Estimated by a model fitted to DFT

- Fm-3m NbC(100) on P42/mnm CoGa3(001): estimated r2SCAN+rVV10 work of separation per unit area 2.21 J m-2
- P4/mmm MnAl(201)/Pm-3n Nb3Pt(100) junction: estimated r2SCAN+rVV10 work of separation per unit area 3.91 J m-2
- F-43m ScNiBi(110) on R-3c LaAlO3(11-20): estimated r2SCAN+rVV10 work of separation per unit area 1.14 J m-2
- I4_1/amd Mo2N(001)/P6_3mc KSnAs(10-10) junction: estimated r2SCAN+rVV10 (remark: this method failed a lab check: work of separation) work of separation per unit area 1.51 J m-2
- Pm-3n V3Si(100)/Pm-3m TmIn3(100) junction: estimated r2SCAN+rVV10 work of separation per unit area 3.25 J m-2
- Pm-3m LaZn(110)/P-6m2 MoP(10-10) junction: estimated r2SCAN+rVV10 work of separation per unit area 2.94 J m-2
- Im-3m Nb(110)/P4/mbm Mo3B2(201) junction: estimated r2SCAN+rVV10 work of separation per unit area 4.89 J m-2
- P-3m1 SnSe2(0001)/P6_3/mmc MoSe2(0001) junction: estimated r2SCAN+rVV10 work of separation per unit area 0.27 J m-2
- Fm-3m Au(100)/C2/c Li3TaO4(001) junction: estimated r2SCAN+rVV10 (remark: this method failed a lab check: work of separation) work of separation per unit area 0.8 J m-2
- Cmcm CrB(111) on I4/mcm W5Si3(110): estimated r2SCAN+rVV10 work of separation per unit area 4.89 J m-2
- R-3c Ni3C(10-14)/I4/mmm MoSi2(001) junction: estimated r2SCAN+rVV10 work of separation per unit area 4.68 J m-2
- Pm-3m Fe4N(110) on Pa-3 MgSe2(110): estimated r2SCAN+rVV10 (remark: this method failed a lab check: work of separation) work of separation per unit area 2.79 J m-2
- P4_2/mnm RuO2(100)/Cmc2_1 Ag2GeS3(100) junction: estimated r2SCAN+rVV10 (remark: this method failed a lab check: work of separation) work of separation per unit area 0.45 J m-2
- Fd-3m Ti2C(100)/I4/mmm Ba2PbO4(001) junction: estimated r2SCAN+rVV10 (remark: this method failed a lab check: work of separation) work of separation per unit area 3.83 J m-2
- P4_2/mnm RuO2(100)/P6_3/mmc Mg(10-11) junction: estimated r2SCAN+rVV10 work of separation per unit area 3.68 J m-2
- Im-3m Na(100)/F-43m LiZnP(110) junction: estimated r2SCAN+rVV10 (remark: this method failed a lab check: work of separation) work of separation per unit area 0.55 J m-2